Neural-network predictions for known or invented materials

The (10-10) surface of Ta2AlC (P63/mmc) was studied in ML-r2SCAN, where its surface energy equals 2.3 J/m2.
Within ML-r2SCAN, a (101)-oriented surface of GeW3 (I-42m, no. 121) is found to have a surface energy of 2.4 J/m2.
A (210)-oriented surface of Mn7Ti (Fm-3m, no. 225) was studied in ML-r2SCAN, where its surface energy equals 1.9 J/m2.
Within ML-r²SCAN+rVV10, a (010)-oriented surface of Cd4S3Se (Pmn21, no. 31) is found to have a surface energy of 0.5 J/m2.
A (20-1)-oriented surface of La2Mg3Pd2 (C2/m, no. 12) was studied in ML-r2SCAN, where its surface energy equals 0.9 J/m2.
A (001)-oriented surface of Ga9Ir3Sc2 (Cmcm, no. 63) was studied in ML-r2SCAN, where its surface energy equals 1.5 J/m2.
Within ML-r2SCAN, a (100)-oriented surface of InSc2Zr5 (Amm2, no. 38) is found to have a surface energy of 1.5 J/m2.
A (010)-oriented surface of CoGeLi2O4 (Pna21, no. 33) was studied in ML-r²SCAN+U, where its surface energy equals 0.8 J/m2.
A (0001)-oriented surface of Al2MnSn2 (P-3m1, no. 164) was studied in ML-r2SCAN, where its surface energy equals 0.3 J/m2.
Within ML-r2SCAN, the (2-1-16) surface of CaNd2Pt2 (R-3) is found to have a surface energy of 0.9 J/m2.
Within ML-r2SCAN, the (201) surface of NaSnO(AsO4) (Pna21) is found to have a surface energy of 1.1 J/m2.
Within ML-r2SCAN, a (11-1)-oriented surface of Na2O6TeZr (P21/c, no. 14) is found to have a surface energy of 1.3 J/m2.